Surrogate-model predictions

According to ML-estimated r2SCAN+rVV10, Cmc21 SrBi2Ta2O9(100) on F-43m CuCl(110) has an ideal work of separation of 0.52 J m-2.

According to ML-estimated r2SCAN+rVV10, tetragonal MoO₂(100) on top of YRh₂(110) has an ideal work of separation of 2.83 J m-2.

At the ML-estimated r2SCAN+rVV10 level, Bi₂O₂Se(101) on top of CdTe(110) shows an ideal work of separation of 0.26 J m-2.

At the ML-estimated r2SCAN+rVV10 level, P6222 NbGe2(10-10) on Pm-3m TmTl(100) shows an ideal work of separation of 3.1 J m-2.

At the ML-estimated r2SCAN+rVV10 level, InAs(110) on top of ZnSnSb₂(110) shows an ideal work of separation of 1.3 J m-2.

According to ML-estimated r2SCAN+rVV10, RuAl₂(101) on top of PbBr₂(001) has an ideal work of separation of 0.74 J m-2.

According to ML-estimated r2SCAN+rVV10, VN(110) with a Pt₃Sn(111) overlayer (remark: this method has passed no lab check, and failed one on pairs that react) has an ideal work of separation of 2.8 J m-2.

According to ML-estimated r2SCAN+rVV10, Co-terminated CoSi(111) with a Cu(111) overlayer (remark: this method has passed no lab check, and failed one on pairs that react) has an ideal work of separation of 2.92 J m-2.

At the ML-estimated r2SCAN+rVV10 level, Ti(0001) on LaOBr(001) (matlockite structure) (remark: this method failed a lab check: a work of adhesion's change between two substrates) shows an ideal work of separation of 0.76 J m-2.

According to ML-estimated r2SCAN+rVV10, WB₂(0001) on top of NbIr₃(110) has an ideal work of separation of 5.89 J m-2.

At the ML-estimated r2SCAN+rVV10 level, ScNi₂(111) on top of ScPd₃(111) shows an ideal work of separation of 3.75 J m-2.

According to ML-estimated r2SCAN+rVV10, Fm-3m Pd(100) on Fd-3m ZnGa2O4(100) (remark: this method failed a lab check: work of separation) has an ideal work of separation of 1.56 J m-2.

At the ML-estimated r2SCAN+rVV10 level, Ta₂O₅(110) with a Ce(001) overlayer (remark: this method failed a lab check: a work of adhesion's change between two substrates) shows an ideal work of separation of 2.3 J m-2.

At the ML-estimated r2SCAN+rVV10 level, Nb₂GaC(0001) on top of trigonal SiO₂(101̄0) (remark: this method failed a lab check: work of separation) shows an ideal work of separation of 3.47 J m-2.

At the ML-estimated r2SCAN+rVV10 level, Pb(111) on Ni2B(101) (CuAl2 structure) (remark: this method has passed no lab check, and failed one on pairs that react) shows an ideal work of separation of 2.4 J m-2.

At the ML-estimated r2SCAN+rVV10 level, P63mc InN(11-20) on P-4m2 InGaAs2(001) [zincblende (100)] shows an ideal work of separation of 1.65 J m-2.